Estimates, from a fitted model

# ML-estimated band gap energy [eV]; ML-estimated thermal conductivity [W m⁻¹ K⁻¹]; ML-estimated bulk modulus [GPa]
Zn0.9Sr0.1O = 3.19, 6.5, 128
Sr3Er2P4S16 = 3.14, 1.01, 38.1
Ho2OS2 = 3.14, 2.60, 102
Mg0.5Cu0.5O = 1.68, 10.3, 133
CsCl0.9I0.1O4 = 5.89, 1.01, 14.6
Cr6Cu3Se10I = 0.88, 1.56, 71
K2Ge(AuS2)2 = 2.89, 0.85, 18.3
Ba0.95Cd0.05PrAgS3 = 2.43, 0.93, 54
Sr3ScRhO6 = 2.72, 2.06, 136
Ba2As0.5Bi1.5S5 [P2_1] = 1.51, 0.500, 34.8
ZnGa2Te3Se = 1.80, 2.81, 38.9
BaAg1.96Hg0.04GeSe4 = 1.56, 0.477, 38.8
La3Na3Tl2Ge3S13 = 2.96, 0.86, 33.9
Na5HfN3 = 1.88, 3.26, 60
K2.85Rb0.15EuBr6 = 2.51, 0.91, 14.7
YbSc0.2Bi1.8S4 = 1.02, 0.77, 53